Ni3Sn4–InAlAs2 (001) interface | ML-r²SCAN | interface energy 0.87 J/m²
PtSb on diamond(001) | ML-r²SCAN | interface energy 4.37 J/m²
YIr2–Ga2AsP (001) interface | ML-r²SCAN | interface energy 0.29 J/m²
Gd3Si5 on InP(110) | ML-r²SCAN | interface energy -0.16 J/m²
ScPt–ZnO (10-10) interface | ML-r²SCAN | interface energy -2.80 J/m²
Be5Au–AlGaN2 (000-1) interface | ML-r²SCAN | interface energy -0.80 J/m²
V2C–In2AsP (001) interface | ML-r²SCAN | interface energy 1.01 J/m²
CaSi–CdS (10-10) interface | ML-r²SCAN | interface energy -1.66 J/m²
TiC–Si (100) interface | ML-r²SCAN | interface energy 1.12 J/m²
VPt–AlSb (001) interface | ML-r²SCAN | interface energy 0.34 J/m²
ZrMo2–ZnO (000-1) interface | ML-r²SCAN | interface energy -3.87 J/m²
Zr2Rh–GaP (110) interface | ML-r²SCAN | interface energy -0.51 J/m²
Re3B–InP (100) interface | ML-r²SCAN | interface energy 1.38 J/m²
Pt3Te4 on InGaP2(001) | ML-r²SCAN | interface energy 0.50 J/m²
ScSi–GaN (0001) interface | ML-r²SCAN | interface energy -0.37 J/m²
EuSi2–Si (111) interface, with Ga segregated at the interface | ML-r²SCAN | interface energy 0.56 J/m²
YAu–GaP (100) interface | ML-r²SCAN | interface energy -0.47 J/m²
VZn3 on Si(001), with segregated Ga | ML-r²SCAN | interface energy 0.91 J/m²
MoPt2Si3–Cd2SeTe (001) interface | ML-r²SCAN | interface energy 0.88 J/m²
PdAs2–4H-SiC (000-1) interface | ML-r²SCAN | interface energy 1.69 J/m²
Sm–c-BN (001) interface | ML-r²SCAN | interface energy 1.49 J/m²
IrGa–Si (100) interface | ML-r²SCAN | interface energy -0.07 J/m²
CoSn2 on InAlAs2(110) | ML-r²SCAN | interface energy 0.69 J/m²
Pd3B on ZnO(000-1) | ML-r²SCAN | interface energy 1.19 J/m²
GdSi on F-terminated diamond(111) | ML-r²SCAN | interface energy -5.06 J/m²
V3Sb–AlGaSb2 (110) interface | ML-r²SCAN | interface energy 1.13 J/m²
Yb on 6H-SiC(0001) | ML-r²SCAN | interface energy 1.08 J/m²
ErSi on InAlP2(001) | ML-r²SCAN | interface energy -0.47 J/m²
HfB2–BeTe (110) interface | ML-r²SCAN | interface energy 2.00 J/m²
ScSe–SiGe (110) interface | ML-r²SCAN | interface energy 0.47 J/m²
VPd2–H-terminated diamond (100) interface | ML-r²SCAN | interface energy 1.83 J/m²
TiN on Ge(111) | ML-r²SCAN | interface energy 1.80 J/m²